Output of a DFT surrogate for known or invented materials:

Formula; Symmetry; Functional; DOS effective mass md* of the conduction band [m₀]
Ag10Bi4N4O6; P2_1/c, #14; ML-r2SCAN+rVV10; 2.2
Rb2MgW2O6; R-3m, #166; ML-r²SCAN; 9
SrBa2C6S4O2; I4/mcm, #140; ML-r²SCAN; 2.2
cesium rhodium chloride Cs3RhCl6; C2/m, #12; ML-r2SCAN+rVV10; 4
Cs8KRb3La3YF24; P-421m; ML-r²SCAN; 0.5
Cr4Ga4SnO12F4; P4mm; ML-r²SCAN; 1.0
barium calcium oxide BaCa2O3; I4/mmm, #139; ML-r²SCAN; 0.9
Zn2MgSeO6; C2/c, #15; ML-r²SCAN; 0.4
P2F5; Im-3m; ML-r²SCAN; 4
GaZnAuLi3As3; C222_1, #20; ML-r²SCAN; 0.15
sodium uranium molybdenum oxide Na6UMo4O18; P-1, #2; ML-r²SCAN; 30
PuInSO3F3; P-1, #2; ML-r2SCAN+rVV10; 20